README: all listed values are machine-learned estimates of what the stated method would give and should not be cited as calculations or measurements. Some random noise has been added.

The ML-estimated HSE06 result for the complex binding energy (positive means attraction) for neutral defects of the Mn–Cd complex (Mn_Si–Cd_Si) in silicon is 0.57 eV.
In this work, the stepwise interstitial binding energy for an extra Li atom between lattice sites bound to a vacant site bordered by one Bi in substitutional positions in diamond-cubic Ge (Fd-3m) (remark: all defects neutral) at the ML-estimated HSE06 level is 1.8 eV.
ML-estimated HSE06 | the Zr-Co pair (Zr_{Si}–Co_{Si}) in zinc blende SiGe (ordered alloy) | binding energy (positive if they attract) (between neutral defects) | 1.0 eV
In the case of a defect pair of substitutional titanium and interstitial molybdenum in diamond cubic Si (Fd-3m), the pair binding energy (energy released on pairing) for neutral defects from ML-estimated HSE06 is about 1.7 eV.
If ML-estimated HSE06 is used for a complex of a substitutional silver impurity and manganese in an interstitial position in Si-I, the resulting E_bind (neutral defects, isolated defects minus complex) is 1.9 eV.
The ML-estimated HSE06 number for the pair binding energy for neutral pair from neutral constituents (positive if bound) of C on Si's site next to interstitial S in zinc-blende SiGe (F-43m, an ordered alloy) is 0.4 eV.
ML-estimated HSE06 predicts the E_b (energy released on pairing) for neutral pair from neutral constituents for interstitial aluminum neighboring interstitial sulfur in diamond-cubic germanium to be 1.37 eV.
When a Cl<sub>Ge</sub>-S<sub>i</sub> pair in Ge is treated with ML-estimated HSE06, the pair binding energy (energy released on pairing) for neutral pair from neutral constituents is 2.6 eV.
In the case of the Nb-Mn pair (Nb(Ge)–Mn(i)) in zincblende Si0.5Ge0.5 (ordered alloy structure), the binding energy (positive if they attract) (between neutral defects) from ML-estimated HSE06 is 1.2 eV.
Here the pair binding energy (neutral defects, positive means attraction) for Pt replacing Si paired with C replacing Si in zinc-blende SiGe (F-43m, an ordered alloy) is given by ML-estimated HSE06 as about 0.4 eV.
Going by ML-estimated HSE06, the binding energy (positive if they attract) (between neutral defects) for a complex of a Pt-for-Ge substitution and a Pd-for-Si substitution in zinc-blende Si$_{0.5}$Ge$_{0.5}$ (F$\bar{4}$3m, compositionally ordered alloy) should be -0.1 eV.
In the case of Mg on Ge's site next to O on Si's site in zinc-blende SiGe (F-43m, an ordered alloy), the Eb for neutral defects (> 0 is attractive) from ML-estimated HSE06 is about 3.73 eV.
If ML-estimated HSE06 is used for substitutional Au complexed with substitutional Ba in diamond-cubic germanium (Fd-3m, No. 227), the resulting pairing energy for neutral pair from neutral constituents (positive if bound) is about 1.24 eV.
Method: ML-estimated HSE06; property: binding energy (positive if they attract) (between neutral defects); structure: F on Ge's site next to interstitial F in diamond-cubic Ge (Fd-3m); value: 1.8 eV.
ML-estimated HSE06 | the Be_Si–C_i center in zinc-blende SiGe (atomically ordered alloy) | association energy (positive means attraction) for neutral pair from neutral constituents | 1.9 eV
